Approximate values: calculated results with some random noise added.

Our approximate r2SCAN estimate of the E_seg (relative to bulk GaN) for boron sitting on aluminum or gallium sites where the Al0.25Ga0.75N layer meets the underlying GaN(0001) (2.85×10¹⁴ cm⁻²) is -0.15 eV.
For a system consisting of interstitial bromine at the interface of germanium grown on (001)-oriented Si0.25Ge0.75 (1.59×10¹⁴ cm⁻²) (remark: the alloy is an ordered stand-in), the approximate HSE06 E_seg (relative to bulk Si0.25Ge0.75) is about -0.16 eV.
Going by approximate r2SCAN, the E_seg (relative to bulk GaN) for interstitial H at the In0.25Ga0.75N/GaN(0001) interface (2.85×10¹⁴ cm⁻²) should be about -0.62 eV.
The short answer is that the approximate HSE06 E_seg (relative to bulk Si0.75Ge0.25) for substitutional Mg on Ge or Si sites at the Si0.75Ge0.25/Si(001) interface (1.69×10¹⁴ cm⁻²) (remark: the alloy is an ordered stand-in) is about 0.05 eV.
The approximate r2SCAN segregation energy relative to bulk silicon for interfacial F_i in Si0.75Ge0.25/Si(110) (0.6×10¹⁴ cm⁻²) (remark: the alloy is an ordered stand-in) is -0.16 eV.
Estimated segregation energy relative to bulk germanium for nitrogen replacing germanium or silicon at the interface between the Ge layer and the Si0.25Ge0.75(001) substrate (0.79×10¹⁴ cm⁻²) (remark: another sort of site lies lower; the alloy is an ordered stand-in) (approximate r2SCAN): about -0.16 eV.
Modelling bismuth occupying germanium or silicon sites at the interface of silicon grown on (001)-oriented Si0.75Ge0.25 (1.66×10¹⁴ cm⁻²) (remark: the alloy is an ordered stand-in) with approximate r2SCAN, one finds that the segregation energy relative to bulk silicon is about 0.03 eV.
The approximate HSE06 number for the segregation energy relative to bulk silicon of interfacial H_i in GaP/Si(001) (1.69×10¹⁴ cm⁻²) is -0.07 eV.
In the approximate HSE06 description of interfacial Cu_i in Si0.5Ge0.5/Si(111) (1.95×10¹⁴ cm⁻²) (remark: another sort of site lies lower; the alloy is an ordered stand-in), the segregation energy relative to bulk silicon is about 0.0 eV.
Going by approximate r2SCAN, the segregation energy relative to bulk germanium for substitutional Sn on Ge or Si sites at the Ge/Si(001) interface (0.84×10¹⁴ cm⁻²) should be -0.01 eV.
The approximate HSE06 functional places the E_seg (relative to bulk GaN) for interstitial H at the In0.25Ga0.75N/GaN(0001) interface (2.85×10¹⁴ cm⁻²) at -0.64 eV.
Turning to substitutional Tl on Ge or Si sites at the Si0.5Ge0.5/Si(110) interface (1.19×10¹⁴ cm⁻²) (remark: the alloy is an ordered stand-in), the approximate HSE06 segregation energy relative to bulk silicon amounts to -0.14 eV.
Approximate r2SCAN E_seg (relative to bulk Si0.5Ge0.5) for interfacial Na_i in Si0.5Ge0.5/Si(111) (0.65×10¹⁴ cm⁻²) (remark: the alloy is an ordered stand-in): -0.07 eV.
In the approximate r2SCAN description of interfacial Cl_i in Si0.5Ge0.5/Si(111) (0.65×10¹⁴ cm⁻²) (remark: the alloy is an ordered stand-in), the segregation energy relative to bulk silicon is about -0.32 eV.
